Estimated by a model fitted to DFT

We ran ML-estimated HSE06 on a Ga_Si substitution paired with a carbon interstitial in β-Si3N4 (remark: shallow levels aren't counted) and found that its energy of the -1/-2 transition above the valence band top is 4.25 eV.
When diffusing Co interstitials with charge +2 in monoclinic ZrO2 is calculated with ML-estimated HSE06, the migration barrier is 3.11 eV.
When one Cl atom in place of a host As atom with S occupying one As site as its nearest neighbour in zinc-blende GaAs in F-43m is calculated with ML-estimated HSE06, the binding energy (positive if they attract) (Cl_As(0) + S_As(+1) → Cl_As–S_As(+1)) is 0.34 eV.
We ran surrogate HSE06 on the Cl_P-N_i complex in zinc-blende InP and found that its energy lowering upon pairing, Cl_P(+2) + N_i(-1) → Cl_P–N_i(+1) is 1.39 eV.
When the Au interstitial carrying total charge +1 in WSe2 in P63/mmc (bulk 2H) is calculated with surrogate HSE06, the activation energy for migration is 0.83 eV.
When the Ti_Si-O_i pair in diamond cubic Si is calculated with ML-predicted HSE06, the binding energy (positive if they attract) (Ti_Si(0) + O_i(0) → Ti_Si–O_i(0)) is 0.36 eV.
We ran surrogate HSE06 on Cd on Ga's site next to In on Ga's site in β-Ga2O3 in C2/m and found that its binding energy of the neutral pair is 0.01 eV.
When a complex of Cu replacing a B atom and interstitial C in h-BN in P63/mmc is calculated with ML-HSE06, the pair binding energy at total charge -1 is 2.66 eV.
When Mo in place of one Sn atom beside a F atom occupying an O site in rutile SnO2 is calculated with ML-HSE06, the binding energy (positive if they attract) (F_O(+1) + Mo_Sn(0) → F_O–Mo_Sn(+1)) is 0.15 eV.
We ran ML-predicted r2SCAN on mobile interstitial H in charge state -1 in SiO2 (α-quartz) and found that its migration barrier is 0.74 eV.
We ran ML-HSE06 on Fe occupying one Hf site next to substitutional Ti on the Hf site in HfZrO4 in Pc (an ordered alloy) (remark: shallow levels aren't counted) and found that its ε(-3/-4) − E_V is 5.36 eV.
We ran ML-r2SCAN on Sn_Ge–V_Ge pair in charge state +1 in Ge in Fd-3m (diamond-cubic) and found that its diffusion barrier is 1.23 eV.